compound  symmetry  system  functional  remark  result
BaFeSi4O10  P4/ncc  -  ML-r²SCAN+U  without LO-TO splitting  ω_max(Γ) 1228 cm^-1
Al₃Re(101̄0) slab  No. 194  -  ML-r2SCAN meta-GGA  -  electron work function 4.11 eV
Ra7Be3V16O50  Pmma  -  ML-HSE06 hybrid DFT  -  ε_inf 3.53
Ca(AsF6)(BF4)  Pnma  -  ML-r2SCAN meta-GGA  -  electronic dielectric permittivity ε_el (r2SCAN meta-GGA) 1.86
I4/mmm ZrH2(101) on Pmn21 Cu2CdSiSe4(010)  -  -  ML-r²SCAN+rVV10 with HSE06 band edges  this method failed a lab check  Schottky barrier to the conduction band 0.29 eV
Y8CoAl7W8O48  P1  Co on W's site  ML-HSE06 hybrid DFT  further charges may be stable  charge-state transition level (+/0) referenced to the VBM 0.45 eV
single-layer ZrS₂/Cu(110) interface  -  -  ML-r²SCAN+rVV10  -  unrelaxed work of separation W_sep 1.32 J m⁻²
Li2Zn2S3  P42/nmc  (001) surface  ML-r2SCAN meta-GGA  -  VBM depth below vacuum 5.24 eV
MoNi₃ on top of AlGaAs₂(001)  -  -  ML-r²SCAN with HSE06 band edges  this method failed a lab check  Schottky barrier to the conduction band 0.99 eV
Zr₅HfN₆(112̄2) slab  No. 193  -  ML-r2SCAN meta-GGA  -  surface energy σ 2.20 J m⁻²
RaSbSe₂F(011) slab  No. 2  from the bulk band edges  ML-HSE06 hybrid DFT  -  VBM depth below vacuum 5.40 eV
Zn₃BaGe₂  No. 12  -  ML-r2SCAN meta-GGA  -  Drude plasma energy ħΩ_p 2.84 eV
AgPd₂Te  No. 225  -  ML-r2SCAN meta-GGA  -  estimated energy gap 0.00 eV
TiN(001)/Pb-terminated PbTiO₃(100) (tetragonal perovskite structure) interface  -  -  ML-r²SCAN+rVV10 with HSE06 band edges  -  Schottky barrier to the conduction band 0.48 eV
Al₄MnPa  No. 189  neutral vacancy on the aluminum sublattice, Al-rich chemical potentials  ML-r2SCAN meta-GGA  -  defect formation energy 1.38 eV
YCaO₂Cl  No. 12  -  ML-r²SCAN+U and HSE06  -  ε_inf 3.08